TiSi2(010) [Cmcm] on AgI(110) [F-43m]; ML-r²SCAN+rVV10 with HSE06 band edges (remark: this method failed a lab check); Schottky barrier height for electrons: 0.76 eV
melt-quenched amorphous Si24.6Y10.5O64.9; an ML model of a learned potential; density ρ: 3.10 g cm⁻³
BaSi2O2N2 (space group Pbcn), P substitutional on Si, in the growth that favours it most; ML-r²SCAN with HSE06 band edges (remark: further charges may be stable); formation energy ΔEf with the Fermi level at the center of the bandgap: -0.16 eV
ordered AgGaS0.5Se1.5 (space group C2); ML-HSE06; ΔEf: -0.58 eV/atom
(001)-oriented YbNiInGa surface (space group Pnma); ML-r2SCAN; workfunction: 3.53 eV
AlNbPt2 (space group P4/mmm), neutral Nb vacancy, Nb-rich; ML-r2SCAN; defect formation enthalpy ΔHf: 1.71 eV
TiSe (titanium monoselenide) (space group Pnma), (001)-oriented surface; ML-r²SCAN+D4; workfunction: 3.95 eV
GdFeO3 (space group Pnma), (100) surface; ML-r2SCAN; valence band maximum below the vacuum level: 5.53 eV